# Neural-network predictions for materials that may not exist

Y4Ga2Ni3Rh3 (P1) was studied in ML-r2SCAN meta-GGA, where its largest atomic moment equals 0.210 μB.
Ce5Ga2Ge (I4/mcm) was studied in ML-r2SCAN meta-GGA, where its largest atomic moment equals 1.15 μB.
Within ML-r2SCAN+U, CrPt3O6 (Cmmm) is found to have a largest atomic moment of 2.91 μB.
In3GaCo4Ge4 (P1) was studied in ML-r2SCAN meta-GGA, where its largest atomic moment equals 0.72 μB.
Within ML-r2SCANh, Na2Ni2Si2O7 (P-31m) is found to have a largest atomic moment of 1.73 μB.
Ni16SnSi15O48 (P1) was studied in ML-r2SCAN+U+rVV10, where its largest atomic moment equals 1.75 μB.
ZnMn3Sc8S16 (P-4m2) was studied in ML-HSE06 hybrid DFT, where its largest atomic moment equals 4.5 μB.
Ni2Co6O11 (P-1) was studied in ML-r2SCAN+U, where its largest atomic moment equals 2.07 μB.